Wherever a method is named below, the value is a machine-learned estimate of what it would give, not a calculation or measurement. Some random noise has been added.

The ML-HSE06 value of the binding energy (drop in energy from two distant neutral defects to one neutral pair) for the nearest-neighbour pair of a vacant lattice site and Ag on the Si sublattice in Si is about 2.4 eV.
In the ML-HSE06 description of a vacancy left by a missing P atom as a nearest neighbour of Fe occupying one In site in InP, the pairing energy (isolated neutral defects minus neutral pair, positive if bound) is 0.2 eV.
Based on ML-HSE06, the binding energy for silicon containing the Ga-on-Si substitution and a single Co atom replacing Si as nearest neighbours (remark: all defects neutral) is estimated at 0.1 eV.
If you need the neutral-state binding energy for the nearest-neighbour pair of N substituting for O and Ba substituting for Zr in monoclinic ZrO2, ML-HSE06 gives 1.2 eV.
For reference, the ML-r2SCAN segregation energy per atom (most stable interface position minus a position inside the semiconductor) for Pd at an interstitial site at the interface that Si(001) forms with Pt2Ge (Fe2P type) (remark: an idealized interface) is -0.94 eV.
Within the ML-HSE06 approximation, the binding energy (energy released when two neutral defects form a neutral pair) for a single Cr interstitial immediately neighbouring substitutional Be on the Si site in SiGe, ordered as zinc blende (the real alloy is random) takes the value 1.7 eV.
For reference, the ML-HSE06 pair stabilization energy (energy saved by combining two neutral defects into a neutral complex) for the nearest-neighbour configuration of Bi substituting for Si and a single Au interstitial in silicon is 0.58 eV.
What does ML-r2SCAN give for the interfacial segregation energy of the Al_i defect at an interface site in the amorphous Ti0.6Zn0.4O1.6/SiGe(001) stack (remark: an idealized interface; a learned potential made the glass)? -4.95 eV.
Within the ML-HSE06 approximation, the pair binding strength (energy by which the neutral pair lies below its separate neutral constituents) for interstitial Ta directly beside an interstitial Ag atom in Si takes the value 0.5 eV.
